# Predictions of a model fitted to DFT for known or invented materials (not first-principles results)

[an ML model of an optimally tuned hybrid with spin-orbit coupling] As6Ca2Ce2RaTh [Cm, #8]: estimated E_gap = 1.02 eV
[ML-DFT-r2SCAN] Ca3Ga4Mn4 [Immm, #71]: shear modulus μ = 37.7 GPa
[ML-DFT-r2SCAN] Ca2O4Pd [Imma, #74]: incompressibility = 121 GPa
[ML-DFT-r2SCAN] Ag9Ba2Ca2CrP2Ru [I-4m2, #119]: incompressibility = 63 GPa
[ML-DFT-r2SCAN] AlP4Ti3 [Pm-3m, #221], neutral Va_P defect, P-rich: defect formation enthalpy ΔHf = 2.02 eV
[ML-DFT-r2SCAN] cubic HfO8W2, (100) surface: surface energy σ = 0.65 J/m2
[ML-DFT-HSE06] GeMg5N6Si [P63, #173]: estimated E_gap = 3.61 eV
[ML-r2SCAN+rVV10] Mg(0001) on TaN-ended TaN(0001) (ε-TaN structure) (remark: this method failed a lab check): work of separation = 2.54 J/m2